# Machine-learning estimates (not first-principles results)

TbGeBi2O6F in P-1 (for T = 300 K) was studied in ML-DFT (r2SCAN), where its 50% thermal conductivity accumulation frequency equals 36 cm^-1. Cs2KPaSe4 in P2/m (at 300 K) was studied in ML-r²SCAN+rVV10, where its 50% thermal conductivity accumulation frequency equals 35 cm^-1. Within ML-DFT (r2SCAN), SrCd3Bi6Te14 in C2/m (at 300 K) is found to have a 50% thermal conductivity accumulation frequency of 20 cm^-1. Within ML-DFT (r2SCAN), Zn3CdIn2Ag2S8 in Pmc2_1 (for T = 300 K) is found to have a 50% thermal conductivity accumulation frequency of 29 cm^-1. the cerium iron mercury sulfide Ce6FeHg2S14 in P3 (for T = 300 K) was studied in ML-DFT (r2SCAN), where its 50% thermal conductivity accumulation frequency equals 27 cm^-1. Be6Co2SnS8 in P-4m2 (at 300 K) was studied in ML-DFT (r2SCAN), where its 50% thermal conductivity accumulation frequency equals 108 cm^-1. Be2GeTe5 in Cm (at 300 K) was studied in ML-r²SCAN+rVV10, where its 50% thermal conductivity accumulation frequency equals 35 cm^-1. the beryllium sulfide BeS in R3m (for T = 300 K) was studied in ML-DFT (r2SCAN), where its 50% thermal conductivity accumulation frequency equals 146 cm^-1. the magnesium aluminum tin oxide MgAl2SnO6 in R3 (for T = 300 K) was studied in ML-DFT (r2SCAN), where its 50% thermal conductivity accumulation frequency equals 85 cm^-1. Within ML-DFT (r2SCAN), Ag2ZnSiSe2Te2 in C2 (for T = 300 K) is found to have a 50% thermal conductivity accumulation frequency of 26 cm^-1. CsNaO in Pnma (at 300 K) was studied in ML-DFT (r2SCAN), where its 50% thermal conductivity accumulation frequency equals 58 cm^-1. the mercury indium aluminum telluride HgInAlTe4 in I-4 (for T = 300 K) was studied in ML-r²SCAN+rVV10, where its 50% thermal conductivity accumulation frequency equals 21 cm^-1. Within ML-r²SCAN+U, KLiMnO2 in C2/m (at 300 K) is found to have a 50% thermal conductivity accumulation frequency of 65 cm^-1. AgEuO2 in Pnma (at 300 K) was studied in ML-DFT (r2SCAN), where its 50% thermal conductivity accumulation frequency equals 44 cm^-1. Within ML-r²SCAN+rVV10, the strontium aluminum selenide Sr2Al2Se5 in P-3m1 (for T = 300 K) is found to have a 50% thermal conductivity accumulation frequency of 53 cm^-1. Within ML-DFT (r2SCAN), the zirconium tungsten oxide ZrW2O8 in C2/c (for T = 300 K) is found to have a 50% thermal conductivity accumulation frequency of 52 cm^-1. Within ML-r²SCAN+rVV10, the lanthanum indium chromium selenide La3InCrSe7 in P1 (for T = 300 K) is found to have a 50% thermal conductivity accumulation frequency of 26 cm^-1. Within ML-DFT (r2SCAN), La20Te10S3N10O2 in C2/m (for T = 300 K) is found to have a 50% thermal conductivity accumulation frequency of 42 cm^-1. Within ML-DFT (r2SCAN), Bi12TaO20 in Pm (at 300 K) is found to have a 50% thermal conductivity accumulation frequency of 28 cm^-1. Within ML-r²SCAN+U, Mg2NiTa2S8 in C2/c (at 300 K) is found to have a 50% thermal conductivity accumulation frequency of 39 cm^-1. Within ML-DFT (r2SCAN), LuMoN3 in C2/c (at 300 K) is found to have a 50% thermal conductivity accumulation frequency of 52 cm^-1. Li6VSe4Br3 in R3 (at 300 K) was studied in ML-DFT (r2SCAN), where its 50% thermal conductivity accumulation frequency equals 26 cm^-1. Ba5Ge5S6O9 in P2_1/c (for T = 300 K) was studied in ML-DFT (r2SCAN), where its 50% thermal conductivity accumulation frequency equals 28 cm^-1. KAlSi2S6 in I4/mcm (for T = 300 K) was studied in ML-r²SCAN+rVV10, where its 50% thermal conductivity accumulation frequency equals 96 cm^-1.